Values estimated by a neural network (not calculations).

| Formula | Method | Remark | Work of separation [J m⁻²] |
|---|---|---|---|
| AgMg(110) in contact with TeO2(101) (paratellurite type) | ML-r2SCAN+rVV10 | this method failed a lab check | 1.59 |
| Nb(110) in contact with Y2Si2O7(111) (thortveitite type) | ML-r2SCAN+rVV10 | this method failed a lab check | 1.56 |